formula, symmetry, case, method, remark, result
Hg3TeO2, Fdd2, -, ML-r2SCAN+rVV10, -, formation energy -0.34 eV per atom
amorphous Sb88Ta12 oxide, -, -, an ML model of a learned potential, -, density 4.72 g/cm³
RaAuO2, C2/m, -, "ML-HSE06, on the structure from r2SCAN", -, electronic permittivity in HSE06 4.75
amorphous Si71La29 oxynitride with 18% N, -, -, ML-DFT (r2SCAN), a learned potential made the glass, predicted gap with tail states 3.59 eV
"melt-quenched amorphous ZnO–In2O3–Ga2O3 (58.2 mol% ZnO, 23.4 mol% In2O3, 18.4 mol% Ga2O3)", -, -, ML-r2SCAN+rVV10, a learned potential made the glass, formation energy -1.75 eV/atom
Sn2Be4GaAl3N8, P-3m1, -, ML-hybrid DFT (HSE06), -, predicted band gap 1.22 eV
MgIn2Bi, P4/mmm, (110) surface, ML-DFT (r2SCAN), -, work function 3.94 eV
Ti3Rh5/SiGe(001), -, -, ML-DFT (r2SCAN), -, interface energy 0.27 J/m²
Ta4Al3GaSn3MoC4, P-6m2, -, ML-DFT (r2SCAN), -, predicted band gap 0.00 eV
Cu2TiO5, P-1, -, ML-DFT (r2SCAN), -, bulk modulus 112 GPa
nickel, -, isolated Ge solute atom, ML-DFT (r2SCAN), -, heat of solution from its element -0.78 eV
amorphous Bi71Ti20Zn9 oxide, -, -, ML-r2SCAN+rVV10, a learned potential made the glass, formation energy -1.79 eV/atom